Predictions of a model fitted to DFT for known or invented materials (not simulated directly).

Mg4Ga2P (space group R-3), (02-21)-oriented surface by ML-DFT (r2SCAN) => surface energy 0.72 J/m2
Si0.94Zr0.06O1.455N0.364 glass by ML-DFT (r2SCAN) (remark: a learned potential made the glass) => static dielectric constant 5.16
Ca2MgV4CrO14 (space group P2_1/c) by ML-r²SCAN+U and HSE06 => electronic permittivity 3.90
Sr2PdPt3Ga4 (space group P-4m2) by ML-DFT (r2SCAN) => plasma frequency 4.50 eV
Ge27As27W15Se31 glass by ML-r²SCAN+rVV10 (remark: a learned potential made the glass) => Young's modulus 41.3 GPa
Mg5CBi2 (space group C2/c) by ML-r²SCAN+rVV10 => shear modulus 26.8 GPa
RbCs2MgCl5 (space group Immm) by ML-r²SCAN+rVV10 => hole mass 3.04 m_e
RbY3Pt8 (space group R3m) by ML-DFT-PBEsol => bulk modulus 162 GPa